Surrogate-model predictions for possibly hypothetical materials (not simulated directly)

We ran ML-r2SCAN with hybrid band edges on amorphous DyLaO3 on 4H-SiC (remark: a learned potential made the glass; this method failed a lab check; 4f levels left out) and found that its conduction band offset (CBO, the insulator minus the semiconductor) is -0.1 eV.